VB(111)/Pb(111) interface
functional: ML-r2SCAN+rVV10
remark: this method failed a lab check
work of separation: 1.79 J/m²

TiSi2(021) (Cmcm)/LiCoO2(0001) contact
functional: ML-r2SCAN+rVV10 with HSE06 band edges
remark: this method failed a lab check
electron barrier: 2.44 eV

Be7Eu7H45K8Zn in P-1
functional: ML-DFT (r2SCAN)
estimated band gap: 0.27 eV

YBi2GdO6 in R3
functional: ML-DFT (r2SCAN)
static dielectric constant: 29.2